Compound & Space group & Functional & Refractive index at 589 nm (across c) \\
\hline
KHI$_2$ & I4/mcm & ML-r2SCAN+rVV10 shifted to the HSE06 gap & 1.9 \\
Sr$_3$Hf$_3$MoN$_8$ (strontium hafnium molybdenum nitride) & R$\bar{3}$m & ML-r2SCAN shifted to the HSE06 gap & 3.6 \\
CaFeIrO$_6$ (calcium iron iridium oxide) & P$\bar{3}$1c & ML-r2SCAN+U shifted to the HSE06 gap & 3.7 \\
Sr9Mn4O6F20 & R-3 & ML-r2SCAN+U+rVV10 shifted to the HSE06 gap & 1.7 \\